Estimated by a model fitted to DFT

Crystal	Method	Remark	Result
MgCu2-type ZrW₂(111)/hexagonal Ta₃AlC₂(0001) junction	ML-predicted r2SCAN+rVV10	-	ideal work of separation (W_sep) 6.6 J m⁻²
Pm-3m YZn(110) on P63/mmc PdTe(0001)	ML-predicted r2SCAN+rVV10	-	ideal work of separation (W_sep) 2.9 J m⁻²
tetragonal CuAu(110)/orthorhombic SrCaSn(100) junction	ML-predicted r2SCAN+rVV10	this method failed a lab check: work of separation	ideal work of separation (W_sep) 1.5 J m⁻²
I4/mcm Hf2Si(211) on Pm-3m FeRh(100)	ML-predicted r2SCAN+rVV10	-	ideal work of separation (W_sep) 4 J m⁻²
Fm-3m AcH2(111) on P63/mmc Dy(10-11)	ML-predicted r2SCAN+rVV10	-	ideal work of separation (W_sep) 1.5 J m⁻²
TiAl3-type NbGa₃(112)/tetragonal WO₃(001) junction	ML-predicted r2SCAN+rVV10	this method failed a lab check: work of separation	ideal work of separation (W_sep) 1.3 J m⁻²
Pb(111) on Ti-ended Ti2SC(0001) (211 MAX structure)	ML-predicted r2SCAN+rVV10	this method has passed no lab check, and failed one on pairs that react	separation work 2.6 J m⁻²
cubic MgAu(100)/cubic ZrMo₂(100) junction	ML-predicted r2SCAN+rVV10	-	ideal work of separation (W_sep) 3.2 J m⁻²
cubic TaN(100)/TiSi₂(001) [Cmcm] junction	ML-predicted r2SCAN+rVV10	-	ideal work of separation (W_sep) 2.3 J m⁻²
tetragonal LaCuOSe(102)/cubic Li₂AgSb(110) junction	ML-predicted r2SCAN+rVV10	-	ideal work of separation (W_sep) 0.9 J m⁻²
tetragonal NbPd₃(001)/orthorhombic FeB(110) junction	ML-predicted r2SCAN+rVV10	-	ideal work of separation (W_sep) 4.1 J m⁻²
V(110) deposited on B-terminated Ta₂B(001)	ML-predicted r2SCAN+rVV10	this method has passed no lab check, and failed one on pairs that react	separation work 5.5 J m⁻²
Pm-3m ErMg(100) on I4/mmm WSi2(001)	ML-predicted r2SCAN+rVV10	-	ideal work of separation (W_sep) 3.9 J m⁻²
hexagonal Ru₂B₃(101̄2)/high-temperature BaGeO₃(001) junction	ML-predicted r2SCAN+rVV10	this method failed a lab check: work of separation	ideal work of separation (W_sep) 1.3 J m⁻²
tetragonal Hf₂Ge(112)/cubic ScPt(111) junction	ML-predicted r2SCAN+rVV10	-	ideal work of separation (W_sep) 3.2 J m⁻²
Fm-3m Ca(111) on P4/nmm BiOCl(001)	ML-predicted r2SCAN+rVV10	this method failed a lab check: work of separation	ideal work of separation (W_sep) 0.8 J m⁻²